README: all listed values are machine-learned estimates of what the stated method would give and should not be cited as calculations or measurements. Some random noise has been added.

Entry for the interface between CuZn(110) and wurtzite-type GaN(10-10) containing H at an areal density of 9.1 nm^-2 (remark: not checked against measurements): surrogate r2SCAN relaxed work of separation = about 0.8 J/m².
For the work of separation of Sn(100) on Li2O(111) (antifluorite structure) with 6.0 atoms/nm² of O where the two meet (remark: this method failed a lab check: a work of adhesion's change between two substrates), surrogate r2SCAN+rVV10 yields 0.8 J/m².
The surrogate r2SCAN number for the relaxed work of adhesion of the Co(0001)/fluorite-type CaF2(111) interface after the addition of 3.9 H atoms per square nanometre (remark: not checked against measurements) is 0.4 J/m2.
Surrogate r2SCAN | the Cu(111)/Ta-ended tungsten carbide-type TaN(0001) stack with 5.8e14 atoms/cm² of Cl between the layers (remark: not checked against measurements) | work of adhesion (energy per area to part the interface into relaxed surfaces, leaving the impurity where the energy is lower) | 0.11 J/m2
